These calculated values have been blurred a little, so none is exact

## wurtzite AlN in P63mc, N vacancy
approximate HSE06 results
remark: at or just beyond a band edge in HSE06
(-2/-3) defect level above the top of the valence band: 6 eV

## monoclinic HfO₂ in P2₁/c, no. 14, N at an interstitial site adjacent to N at an interstitial site (Nᵢ–Nᵢ)
approximate HSE06 results
acceptor ionization energy (0/-1): 3.07 eV

## cubic Y₂O₃, oxygen divacancy (VO–VO)
approximate HSE06 results
remark: at or just beyond a band edge in HSE06
(-1/-3) defect level above the top of the valence band: 5.71 eV

## C in Fd-3m, Al on C's site next to Ge on C's site
approximate HSE06 results
acceptor ionization energy (0/-1): 3.24 eV

## InGaZnO₄ in P2/m, no. 10, zinc divacancy (VZn–VZn), modeled as an ordered alloy
approximate HSE06 results
remark: v_Zn–v_Zn(-4) may not be converged; v_Zn–v_Zn can rearrange into a lower defect
(-3/-4) defect level above the top of the valence band: 2.36 eV

## 2H-WS₂, N incorporated on the S sublattice adjacent to Nb incorporated on the W sublattice (NS–NbW)
approximate HSE06 results
(-1/-2) defect level above the top of the valence band: 0.39 eV

## 4H-SiC, Sc incorporated on the Si sublattice adjacent to a vacant C site (ScSi–VC)
approximate HSE06 results
acceptor ionization energy (0/-1): 2.11 eV

## hexagonal La₂O₃ in P3̄m1, no. 164, C incorporated on the O sublattice (CO)
approximate HSE06 results
remark: the host may rearrange around C_O(+2)
(+2/0) defect level above the top of the valence band: 3.18 eV

## HfZrO₄ in Pc, no. 7, Mg incorporated on the Hf sublattice adjacent to W incorporated on the Hf sublattice (MgHf–WHf), modeled as an ordered alloy
approximate HSE06 results
remark: some electrons of Mg_Hf–W_Hf(-5) may be the host's own; Mg_Hf–W_Hf(-5) may not be converged; some electrons of Mg_Hf–W_Hf(-6) may be the host's own; Mg_Hf–W_Hf(-6) may not be converged
(-5/-6) defect level above the top of the valence band: 5.29 eV

## β-Ga₂O₃, Sn incorporated on the Ga sublattice adjacent to the O self-interstitial (Sn_Ga–Oᵢ)
approximate HSE06 results
remark: Sn_Ga–O_i(+1) is lower with its parts further apart
(+1/-1) defect level above the top of the valence band: 3.29 eV

## alpha-quartz SiO2 in P3221, C on Si's site next to interstitial Cu
approximate HSE06 results
remark: C_Si–Cu_i(-2) can rearrange into a lower defect; the host may rearrange around C_Si–Cu_i(-2); some electrons of C_Si–Cu_i(-2) may be the host's own; C_Si–Cu_i(-3) can rearrange into a lower defect; the host may rearrange around C_Si–Cu_i(-3); some electrons of C_Si–Cu_i(-3) may be the host's own; C_Si–Cu_i(-3) may not be converged; C_Si–Cu_i can rearrange into a lower defect
(-2/-3) defect level above the top of the valence band: 7.33 eV

## diamond cubic Si in Fd-3m, B on Si's site next to Ga on Si's site
approximate HSE06 results
acceptor ionization energy (0/-1): -0.19 eV

## alpha-Al₂O₃ in R3̄c, no. 167, Ca incorporated on the Al sublattice adjacent to N incorporated on the O sublattice (CaAl–NO)
approximate HSE06 results
remark: the host may rearrange around Ca_Al–N_O(+2)
(+2/0) defect level above the top of the valence band: 1.46 eV

## rutile SnO2 in P42/mnm, N on O's site next to Ta on Sn's site
approximate HSE06 results
remark: N_O–Ta_Sn(+6) may not be converged; the host may rearrange around N_O–Ta_Sn(+6)
(+6/+1) defect level above the top of the valence band: 0.95 eV

## wurtzite ZnO in P63mc, Al on Zn's site next to a vacancy of Zn
approximate HSE06 results
(+1/0) defect level above the top of the valence band: 0.54 eV

## AlAs, Te incorporated on the As sublattice adjacent to a vacant As site (TeAs–VAs)
approximate HSE06 results
remark: the host may rearrange around Te_As–v_As(-1); Te_As–v_As can rearrange into a lower defect
acceptor ionization energy (0/-1): 1.79 eV

## hafnon (HfSiO₄), Al incorporated on the Si sublattice adjacent to Al incorporated on the Si sublattice (AlSi–AlSi)
approximate HSE06 results
(0/-2) defect level above the top of the valence band: 1.62 eV

## monoclinic ZrO₂ in P2₁/c, no. 14, N incorporated on the O sublattice adjacent to F at an interstitial site (N_O–Fᵢ)
approximate HSE06 results
remark: N_O–F_i(+3) can rearrange into a lower defect; the host may rearrange around N_O–F_i(+3); N_O–F_i(0) can rearrange into a lower defect; N_O–F_i can rearrange into a lower defect
(+3/0) defect level above the top of the valence band: 1.7 eV

## BN in F4̄3m, no. 216, S incorporated on the N sublattice adjacent to Si incorporated on the B sublattice (SN–SiB)
approximate HSE06 results
(+1/0) defect level above the top of the valence band: 5.09 eV

## wurtzite BeO in P6₃mc, no. 186, B incorporated on the Be sublattice adjacent to a vacant Be site (BBe–VBe)
approximate HSE06 results
(-1/-3) defect level above the top of the valence band: 8.1 eV

## 2H-MoS₂, N incorporated on the S sublattice adjacent to Ti incorporated on the Mo sublattice (NS–TiMo)
approximate HSE06 results
remark: N_S–Ti_Mo(-3) may not be converged; at or just beyond a band edge in HSE06
(-2/-3) defect level above the top of the valence band: 1.01 eV

## zinc-blende ZnS in F-43m, vacancy of S next to a vacancy of S
approximate HSE06 results
(+2/0) defect level above the top of the valence band: 1.5 eV

## rhombohedral LaAlO3 in R-3c, vacancy of Al next to interstitial H
approximate HSE06 results
remark: the host may rearrange around v_Al–H_i(+1); the host may rearrange around v_Al–H_i(0)
(+1/0) defect level above the top of the valence band: 1.06 eV

## GaN, Ca incorporated on the Ga sublattice adjacent to Ca incorporated on the Ga sublattice (CaGa–CaGa)
approximate HSE06 results
remark: the host may rearrange around Ca_Ga–Ca_Ga(+1)
(+1/-1) defect level above the top of the valence band: 0.1 eV